Values estimated by a neural network for possibly hypothetical materials (not first-principles results).

Task: estimate the ML-r2SCAN result for MoPd₂₅Sn₆ [#221].
Answer: estimated band gap 0.00 eV

Task: estimate the ML-r2SCAN result for Mg3Ni2Ga [Fd-3m].
Answer: estimated band gap 0.00 eV